- amorphous SiO$_2$/HfO$_2$ interface modified by an oxide layer of 75 at.% Ge and 25 at.% Ag on a cation basis: ML-DFT-r2SCAN (remark: a learned potential made the glass; this method failed a lab check; the HfO2 is largely crystalline) V$_{th}$ shift -0.489 V
- amorphous SiO2/HfO2 with an oxide layer of 75% Li and 25% Pa: ML-DFT-r2SCAN (remark: a learned potential made the glass; this method failed a lab check; the HfO2 is largely crystalline) V$_{th}$ shift -0.787 V
- amorphous SiO$_2$/HfO$_2$ interface modified by an oxide layer of 75 at.% V and 25 at.% Nb on a cation basis: ML-DFT-r2SCAN (remark: a learned potential made the glass; this method failed a lab check; the HfO2 is largely crystalline) V$_{th}$ shift -0.245 V
- amorphous SiO$_2$/HfO$_2$ interface modified by an oxide layer of 50 at.% Ac and 50 at.% Sr on a cation basis: ML-DFT-r2SCAN (remark: a learned potential made the glass; this method failed a lab check; the HfO2 is largely crystalline) V$_{th}$ shift -0.920 V
- amorphous SiO$_2$–HfO$_2$ dielectric stack whose P–V–O interlayer contains 10.9×10¹⁴ cations per square centimetre (50% P and 50% V): ML-DFT-r2SCAN (remark: a learned potential made the glass; this method failed a lab check; the HfO2 is largely crystalline) V$_{th}$ shift -0.387 V
- amorphous SiO$_2$/HfO$_2$ interface modified by an oxide layer of 75 at.% Pb and 25 at.% Zr on a cation basis: ML-DFT-r2SCAN (remark: a learned potential made the glass; this method failed a lab check; the HfO2 is largely crystalline) V$_{th}$ shift -0.726 V
- amorphous SiO2/HfO2 with an oxide layer of Po, at 3.6×10¹⁴ cations/cm²: ML-DFT-r2SCAN (remark: a learned potential made the glass; this method failed a lab check; the HfO2 is largely crystalline) V$_{th}$ shift -0.844 V
- amorphous SiO$_2$/HfO$_2$ interface modified by an oxide layer of 75 at.% P and 25 at.% Mo on a cation basis: ML-DFT-r2SCAN (remark: a learned potential made the glass; this method failed a lab check; the HfO2 is largely crystalline) V$_{th}$ shift -0.457 V
- amorphous SiO2/HfO2 with an oxide layer of 75% Mg and 25% Be: ML-DFT-r2SCAN (remark: a learned potential made the glass; this method failed a lab check; the HfO2 is largely crystalline) V$_{th}$ shift -0.259 V
- amorphous SiO$_2$–HfO$_2$ dielectric stack whose B–Pa–O interlayer contains 3.6×10¹⁴ cations per square centimetre (50% B and 50% Pa): ML-DFT-r2SCAN (remark: a learned potential made the glass; this method failed a lab check; the HfO2 is largely crystalline) V$_{th}$ shift -0.238 V
- amorphous SiO2/HfO2 with an oxide layer of 75% Tc and 25% B: ML-DFT-r2SCAN (remark: a learned potential made the glass; this method failed a lab check; the HfO2 is largely crystalline) V$_{th}$ shift -0.219 V
- amorphous SiO2/HfO2 with an oxide layer of 50% Lu and 50% Ta: ML-DFT-r2SCAN (remark: a learned potential made the glass; this method failed a lab check; the HfO2 is largely crystalline) V$_{th}$ shift -0.075 V
- amorphous SiO$_2$/HfO$_2$ interface modified by an oxide layer of 75 at.% Ho and 25 at.% Ce on a cation basis: ML-DFT-r2SCAN (remark: a learned potential made the glass; this method failed a lab check; the HfO2 is largely crystalline) V$_{th}$ shift -0.411 V
- amorphous SiO$_2$/HfO$_2$ interface modified by an oxide layer of 75 at.% Tb and 25 at.% Zr on a cation basis: ML-DFT-r2SCAN (remark: a learned potential made the glass; this method failed a lab check; the HfO2 is largely crystalline) V$_{th}$ shift -0.332 V
- amorphous SiO2/HfO2 with an oxide layer of 50% B and 50% Pa: ML-DFT-r2SCAN (remark: a learned potential made the glass; this method failed a lab check; the HfO2 is largely crystalline) V$_{th}$ shift -0.238 V
- amorphous SiO2/HfO2 with an oxide layer of 75% Ga and 25% Ca: ML-DFT-r2SCAN (remark: a learned potential made the glass; this method failed a lab check; the HfO2 is largely crystalline) V$_{th}$ shift -0.215 V
- amorphous SiO$_2$/HfO$_2$ interface modified by an oxide layer of 75 at.% Ta and 25 at.% Mg on a cation basis: ML-DFT-r2SCAN (remark: a learned potential made the glass; this method failed a lab check; the HfO2 is largely crystalline) V$_{th}$ shift -0.155 V
- amorphous SiO$_2$/HfO$_2$ interface modified by an oxide layer of 75 at.% Nb and 25 at.% Y on a cation basis: ML-DFT-r2SCAN (remark: a learned potential made the glass; this method failed a lab check; the HfO2 is largely crystalline) V$_{th}$ shift -0.183 V
- amorphous SiO2/HfO2 with an oxide layer of 75% Ba and 25% Hg: ML-DFT-r2SCAN (remark: a learned potential made the glass; this method failed a lab check; the HfO2 is largely crystalline) V$_{th}$ shift -1.318 V
- a-SiO$_2$/a-HfO$_2$ interface with PmO_x interlayer (Pm dose 3.6×10¹⁴ cm⁻²): ML-DFT-r2SCAN (remark: a learned potential made the glass; this method failed a lab check; the HfO2 is largely crystalline) V$_{th}$ shift -0.546 V
- amorphous SiO$_2$–HfO$_2$ dielectric stack whose La–Yb–O interlayer contains 3.6×10¹⁴ cations per square centimetre (50% La and 50% Yb): ML-DFT-r2SCAN (remark: a learned potential made the glass; this method failed a lab check; the HfO2 is largely crystalline) V$_{th}$ shift -0.468 V
- amorphous SiO$_2$/HfO$_2$ interface modified by an oxide layer of 75 at.% Zr and 25 at.% Bi on a cation basis: ML-DFT-r2SCAN (remark: a learned potential made the glass; this method failed a lab check; the HfO2 is largely crystalline) V$_{th}$ shift -0.282 V
- amorphous SiO2/HfO2 with an oxide layer of 50% Ca and 50% Dy: ML-DFT-r2SCAN (remark: a learned potential made the glass; this method failed a lab check; the HfO2 is largely crystalline) V$_{th}$ shift -0.663 V
- amorphous SiO$_2$/HfO$_2$ interface modified by an oxide layer of 75 at.% Ag and 25 at.% Ca on a cation basis: ML-DFT-r2SCAN (remark: a learned potential made the glass; this method failed a lab check; the HfO2 is largely crystalline) V$_{th}$ shift -0.977 V